These calculated values have been blurred a little, so none is exact

Compound, Space group, System, Functional, Remark, Result
wurtzite GaN, No. 186, Be substitutional on Ga next to a F substitutional on N, approximate HSE06, -, binding energy of the complex (> 0 is attractive) for (Be_Ga-F_N) (q = -1) formed from Be_Ga (q = -1) + F_N (q = 0) 0.96 eV
zinc-blende BN, -, H in an interstitial position next to H in an interstitial position, approximate HSE06, -, binding energy of the complex (> 0 is attractive) for Fermi energy at mid-gap 1.51 eV
HfZrO4, No. 7, "Al substitutional on Hf next to a La substitutional on Hf, ordered alloy phase", approximate HSE06, -, binding energy of the complex (> 0 is attractive) for (Al_Hf-La_Hf) (q = -2) formed from Al_Hf (q = -1) + La_Hf (q = -1) 0.29 eV
monoclinic HfO2, No. 14, F substitutional on O next to a Ti substitutional on Hf, approximate HSE06, -, binding energy of the complex (> 0 is attractive) for (F_O-Ti_Hf) (q = 0) formed from F_O (q = +1) + Ti_Hf (q = -1) 0.92 eV
beta-Ga2O3, -, Al substitutional on Ga next to a Ca substitutional on Ga, approximate HSE06, -, binding energy of the complex (> 0 is attractive) for Fermi level at the host's own trapped hole's level -0.03 eV
4H-SiC, No. 186, Al substitutional on Si next to an O substitutional on C, approximate HSE06, -, binding energy of the complex (> 0 is attractive) for (Al_Si-O_C) (q = +1) formed from Al_Si (q = -1) + O_C (q = +2) 2.16 eV
alpha-quartz SiO2, No. 154, Ge substitutional on Si next to interstitial O, approximate HSE06, -, binding energy of the complex (> 0 is attractive) for (Ge_Si-O_i) (q = 0) formed from Ge_Si (q = 0) + O_i (q = 0) -0.38 eV
sapphire (Al2O3), -, Zn substitutional on Al next to a Zr substitutional on Al, approximate HSE06, Zn_Al–Zr_Al(-3) has rearranged away from the named sites; some electrons of Zn_Al–Zr_Al(-3) may be the host's own, binding energy of the complex (> 0 is attractive) for (Zn_Al-Zr_Al) (q = -3) formed from Zn_Al (q = -1) + Zr_Al (q = -1) + e⁻ 0.45 eV
ZB GaAs, -, O substitutional on As next to H in an interstitial position, approximate HSE06, -, binding energy of the complex (> 0 is attractive) for Fermi energy at the valence band edge 1.01 eV
wurtzite AlN, P63mc, Hf on Al's site next to a vacancy of Al, approximate HSE06, v_Al can rearrange into a lower defect, binding energy of the complex (> 0 is attractive) for (Hf_Al-Va_Al) (q = +1) formed from Hf_Al (q = +1) + Va_Al (q = 0) 0.81 eV
baddeleyite (ZrO2), -, Al substitutional on Zr next to a C substitutional on O, approximate HSE06, -, binding energy of the complex (> 0 is attractive) for neutral defects 3.96 eV